Estimates for ideal, clean interfaces

Q: What does ML-predicted r2SCAN+rVV10 give for cubic La (111) deposited on rhombohedral Zr<sub>3</sub>O (0001)?
A: The work of separation is 2.6 J/m^2.

Task: estimate the ML-predicted r2SCAN+rVV10 result for fcc Au (111) deposited on β-TeO<sub>3</sub> (10-11) (remark: this method failed a lab check: work of separation).
Answer: work of separation 1.4 J/m^2

Task: estimate the ML-predicted r2SCAN+rVV10 result for P63/mmc Ta4AlC3(0001) on Fddd RuGa2(001) (remark: this method failed a lab check: work of separation).
Answer: work of separation 4.4 J/m^2

Q: What does ML-predicted r2SCAN+rVV10 give for orthorhombic V<sub>3</sub>B<sub>4</sub> (110) deposited on WC-type MoP (10-11)?
A: The work of separation is 3.8 J/m^2.

Q: What does ML-predicted r2SCAN+rVV10 give for cubic YIr<sub>2</sub> (111) deposited on α-Pt<sub>2</sub>Si (101)?
A: The work of separation is 3.2 J/m^2.

Q: What does ML-predicted r2SCAN+rVV10 give for Fm-3m Ni(111) on I41/amd MoB(001)?
A: The work of separation is 5.6 J/m^2.

Q: What does ML-predicted r2SCAN+rVV10 give for orthorhombic HfSi<sub>2</sub> (010) deposited on cubic V<sub>3</sub>Si (100)?
A: The work of separation is 3.8 J/m^2.

Q: What does ML-predicted r2SCAN+rVV10 give for cubic PtAl (110) deposited on cubic NbC (100)?
A: The work of separation is 2.1 J/m^2.